Estimates, from a fitted model

# ML-estimated point of fusion [K]; ML-estimated linear thermal expansion coefficient [10⁻⁶/K]
ISe: 391, 45.7
HKO10Pr6: 1954, 13.0
GaISe: 950, 17.8
Al2In2Mn2O10Si: 1794, 7.2
InLi8Se6: 1247, 22.6
potassium calcium fluoride: 1409, 21.5
CoSTl: 955, 18.9
Cs8H6S2: 722, 31.2
Nb3Sn0.882Ge0.018: 2062, 9.5
EuIr: 1733, 13.7
tantalum pentaiodide: 659, 31.1
CoLi: 929, 23.4
Cu3GaIn2Ir6: 1571, 10.0
YRe2 (P6/mmm): 2657, 6.6
CaNi: 1050, 19.1
CPt (P2_13): 1434, 8.4
Dy2Nb: 1592, 9.4
BiICl4: 459, 29.2
Ag2La: 1154, 15.5
lithium auride: 1096, 28.5
I6K3La: 825, 33.5
AsCdF8Li: 673, 20.4
BaH3Rb: 949, 21.1
TaAlBr8: 467, 31.2